{"formula": "film of NiSi(001) (Pnma) on Gd2Ti2O7(100) (Fd-3m)", "xc": "ML-r2SCAN+rVV10", "interface dipole Δ [eV]": 0.8}
{"formula": "film of PbTi3O7(100) (P21/m) on CaTiO3(100) (Pnma)", "xc": "ML-r2SCAN+rVV10", "interface dipole Δ [eV]": -0.3}